A fitted model's guesses for materials that may not exist (not first-principles results).

At the ML-HSE06+SOC level, ZnS0.125Se0.875/GaP on Al0.5625Ga0.4375As(110) (remark: this method failed a lab check) shows a hole barrier from the first layer into the second of -0.6 eV. At the ML-r2SCAN level, Au3Nb deposited on ZrO2, with 4.5 interfacial O atoms per nm² (remark: a learned potential made the glass) shows a unrelaxed work of separation of 3.1 J/m². According to ML-HSE06, Sn3SrSb4 [Pnma, #62] has a predicted band gap of 0.2 eV. According to ML-r²SCAN+rVV10, an AgMg (110)/ruthenium diboride-structured RuB2 (210) stack (remark: this method failed a lab check) has a work of separation of 2.5 J/m². At the ML-r2SCAN level, a single hafnium impurity atom in fcc Ag shows a heat of solution from its element of 0.5 eV. According to ML-r2SCAN, TiCdSiO5 [Cc, #9] has a static permittivity of 33. According to ML-r2SCAN, Ta3YO6 [Cmce, #64] has an electronic permittivity by r2SCAN of 7.5. At the ML-r²SCAN+rVV10 with HSE06 band edges level, TiC (100)/PdS2 monolayer (remark: this method failed a lab check) shows an electron barrier of 0.6 eV.